Estimated by a model fitted to DFT

We ran surrogate r²SCAN+rVV10 on Cmcm yttrium monosilicide (010) on Pnma dicobalt silicide (101) and found that its work of separation is 3.42 J/m^2. We ran surrogate r²SCAN+rVV10 on R-3m PdCoO2(0001) on P63/mmc GaS(0001) (remark: this method failed a lab check: work of separation) and found that its work of separation is 1.85 J/m^2. When P42/mnm MoO2(100) on P4mm BaTiO3(100) is calculated with surrogate r²SCAN+rVV10 (remark: this method failed a lab check: work of separation), the work of separation is 1.03 J/m^2. When Fddd titanium digermanide (001) on P63/mmc erbium(0001) is calculated with surrogate r²SCAN+rVV10, the work of separation is 2.99 J/m^2. We ran surrogate r²SCAN+rVV10 on P-3m1 neodymium oxide (0001) on P-3m1 Cs2PtC2(10-10) and found that its work of separation is 0.24 J/m^2. When Pnnm platinum digermanide (110) on Pm-3m TbZn(100) is calculated with surrogate r²SCAN+rVV10, the work of separation is 2.93 J/m^2. When Pmmn Cu3Al(021) on P6/mmm TiB2(10-11) is calculated with surrogate r²SCAN+rVV10, the work of separation is 3.27 J/m^2. We ran surrogate r²SCAN+rVV10 on Pm-3m PbTiO3(110) on Pbam Pb3O4(100) and found that its work of separation is 1.09 J/m^2.